Learned estimates of DFT results for real and hypothetical materials (not calculations)

[ML-r²SCAN+rVV10] RuAl(110)/1L HfS2: work of adhesion W_adh for rigid separation = 1.6 J m⁻²
[ML-DFT-r2SCAN] amorphous Al48Sb46Ti6 oxide (remark: a learned potential made the glass): predicted band gap E_g including band-tail states = 2.9 eV
[ML-DFT-PBEsol] Ba4OSe2S in Imma, #74: predicted energy band gap = 1.8 eV
[ML-DFT-HSE06] TiSrO3 in Pm-3m, #221, Cl incorporated on the O sublattice (ClO) (remark: further charges may be stable): ε(+/0) − E_v = 3.4 eV
[ML-DFT-r2SCAN] Re48NiW15 in Fmm2, #42: B_0 = 365 GPa
[ML-r²SCAN with HSE06's shift] amorphous Hf53Cu47 oxide (remark: a learned potential made the glass; this method failed a lab check): predicted Tauc bandgap E_g = 4.0 eV
[ML-r²SCAN+rVV10 with HSE06 band edges] La3NaGeS3 in I4_132, #214, S monovacancy (VS) (remark: further charges may be stable): ε(+/0) − E_v = 0.6 eV
[ML-r²SCAN, over all directions] KPuP2S7 in P21/c: average electron effective mass = 28 mₑ